Output of a DFT surrogate for possibly hypothetical materials (not simulated directly)

ML-r2SCAN with HSE06 band edges run on Bi/GaN(0001) contact (remark: this method failed a lab check) finished: electron Schottky barrier = 0.7 eV